Machine-learning estimates, not calculations

With ML-predicted HSE06, we obtain for a nearest-neighbor Nb_Sc–Si_O pair in cubic Sc2O3 a binding energy (positive if they attract) (between neutral defects) of 3.11 eV.

With surrogate HSE06, we obtain for a defect pair of hafnium substituting for beryllium and an interstitial vanadium atom in bromellite (BeO) a binding energy (positive if they attract) (Hf_Be(0) + vanadium_i(+1) → Hf_Be–vanadium_i(+1)) of 2.29 eV.

With estimated HSE06, we obtain for interstitial Mn next to interstitial Na in wurtzite GaN [P63mc] a binding energy (positive if they attract) (between neutral defects) of 0.28 eV.

Calculations on a nearest-neighbor C_O–Li_i pair in α-quartz SiO2 [P3221, trigonal] with ML-estimated HSE06 yield a binding energy (positive if they attract) (C_O(0) + Li_i(+1) → C_O–Li_i(+1)) of -0.04 eV.

With ML-predicted HSE06, we obtain for Ba on Si's site next to interstitial Co in diamond cubic Si [Fd-3m] a binding energy (positive if they attract) (Fermi level at the conduction band's bottom) of 1.2 eV.

Calculations on a nearest-neighbor Na_Hf–S_O pair in o-HfO2 [Pca21, orthorhombic] with surrogate HSE06 yield a binding energy (positive if they attract) (between neutral defects) of 3.99 eV.

With ML-estimated HSE06, we obtain for a nearest-neighbor Co_i–Cr_i pair in InP a binding energy (positive if they attract) (between neutral defects) of 0.4 eV.

With estimated HSE06, we obtain for a nearest-neighbor Mg_Ga–Te_O pair in beta-Ga2O3 [C2/m, monoclinic] a binding energy (positive if they attract) (Fermi level at mid-gap) of 0.18 eV.

With surrogate HSE06, we obtain for a nearest-neighbor W_Zn–Be_i pair in ZnTe a binding energy (positive if they attract) (W_Zn(+1) + Be_i(+2) → W_Zn–Be_i(+3)) of -0.41 eV.

With ML-estimated HSE06, we obtain for a nearest-neighbor Ti_Ge–Mn_i pair in rutile GeO2 a binding energy (positive if they attract) (Ti_Ge(0) + Mn_i(+4) → Ti_Ge–Mn_i(+4)) of 0.17 eV.

With estimated HSE06, we obtain for a nearest-neighbor Mg_B–V_N pair in h-BN a binding energy (positive if they attract) (Mg_B(-1) + v_N(0) → Mg_B–v_N(-1)) of 3.5 eV.

Calculations on a vacancy of Al next to interstitial Na in wurtzite AlN [P63mc] with surrogate HSE06 yield a binding energy (positive if they attract) (between neutral defects) of 5.89 eV.

Calculations on a nearest-neighbor Ge_Mo–Ni_i pair in molybdenite (MoS2) [P63/mmc, hexagonal] with estimated HSE06 yield a binding energy (positive if they attract) (Ge_Mo(-1) + Ni_i(0) → Ge_Mo–Ni_i(-1)) of 1.06 eV.

Calculations on a nearest-neighbor Ga_Si–Sn_C pair in 4H-SiC [P63mc, hexagonal] with ML-estimated HSE06 yield a binding energy (positive if they attract) (Ga_Si(0) + Sn_C(+2) → Ga_Si–Sn_C(+2)) of 1.27 eV.

With estimated HSE06, we obtain for Se on C's site next to interstitial C in C [Fd-3m] a binding energy (positive if they attract) (Se_C(+2) + C_i(0) → Se_C–C_i(+2)) of 1.14 eV.

Calculations on a nearest-neighbor P_In–Cl_i pair in bixbyite In2O3 with ML-estimated HSE06 yield a binding energy (positive if they attract) (P_In(+2) + Cl_i(+1) → P_In–Cl_i(+3)) of -0.14 eV.

Calculations on a nearest-neighbor Al_Ga–Re_Ga pair in InGaZnO4 [P2/m, monoclinic] (chemically ordered alloy) with ML-HSE06 yield a binding energy (positive if they attract) (Al_Ga(0) + Re_Ga(+4) → Al_Ga–Re_Ga(+4)) of -0.07 eV.

With surrogate HSE06, we obtain for a defect pair of hafnium substituting for calcium and an interstitial vanadium atom in cubic CaF2 a binding energy (positive if they attract) (between neutral defects) of 1.15 eV.

Calculations on a nearest-neighbor S_O–V_Sn pair in rutile SnO2 with estimated HSE06 yield a binding energy (positive if they attract) (Fermi level at mid-gap) of 6.01 eV.

Calculations on a nearest-neighbor Br_O–Cd_Mg pair in MgO with ML-predicted HSE06 yield a binding energy (positive if they attract) (Fermi level at the conduction band's bottom) of 0.92 eV.

Calculations on a nearest-neighbor Ga_Y–Sb_Y pair in bixbyite Y2O3 with estimated HSE06 yield a binding energy (positive if they attract) (Fermi level at the conduction band's bottom) of -0.31 eV.

With surrogate HSE06, we obtain for a nearest-neighbor Ag_Zn–Cl_i pair in zincblende ZnS [F-43m, cubic] a binding energy (positive if they attract) (Ag_Zn(0) + Cl_i(+1) → Ag_Zn–Cl_i(+1)) of 0.42 eV.

With ML-estimated HSE06, we obtain for a nearest-neighbor Sn_Cu–Cu_i pair in Cu2O [Pn-3m, cubic] a binding energy (positive if they attract) (Fermi level at mid-gap) of -0.06 eV.

Calculations on a nearest-neighbor C_N–Sc_Si pair in beta-Si3N4 with estimated HSE06 yield a binding energy (positive if they attract) (C_N(+1) + Sc_Si(+1) → C_N–Sc_Si(+2)) of 0.89 eV.

With ML-HSE06, we obtain for a nearest-neighbor Ca_Zr–Hf_Zr pair in monoclinic ZrO2 a binding energy (positive if they attract) (Fermi level at the host's own trapped hole's level) of 0.02 eV.

Calculations on a nearest-neighbor Ba_Hf–Mg_Zr pair in ordered Hf0.5Zr0.5O2 [Pc, monoclinic] (chemically ordered alloy) with ML-estimated HSE06 yield a binding energy (positive if they attract) (Ba_Hf(+1) + Mg_Zr(0) → Ba_Hf–Mg_Zr(+1)) of 1.79 eV.

Calculations on a nearest-neighbor C_N–Se_O pair in Si2N2O [Cmc21, orthorhombic] with ML-estimated HSE06 yield a binding energy (positive if they attract) (C_N(-1) + Se_O(0) → C_N–Se_O(-1)) of 0.16 eV.

With ML-predicted HSE06, we obtain for a nearest-neighbor Br_Ge–K_i pair in zincblende Si0.5Ge0.5 [F-43m, cubic] (chemically ordered alloy) a binding energy (positive if they attract) (Br_Ge(0) + K_i(+1) → Br_Ge–K_i(+1)) of 0.59 eV.

With ML-HSE06, we obtain for a nearest-neighbor Y_Ga–O_i pair in GaP a binding energy (positive if they attract) (Fermi level at mid-gap) of 0.33 eV.

With ML-predicted HSE06, we obtain for a nearest-neighbor Nb_Ga–Cl_i pair in GaSb a binding energy (positive if they attract) (Nb_Ga(0) + Cl_i(-1) → Nb_Ga–Cl_i(-1)) of 0.31 eV.

Calculations on Be on Sn's site next to interstitial N in α-SnO [P4/nmm] with ML-predicted HSE06 yield a binding energy (positive if they attract) (Be_Sn(0) + N_i(+1) → Be_Sn–N_i(+1)) of 1.03 eV.

Calculations on Mo on Ti's site next to interstitial Cu in rutile TiO2 [P42/mnm] with ML-estimated HSE06 yield a binding energy (positive if they attract) (Fermi level at the host's own trapped hole's level) of -0.11 eV.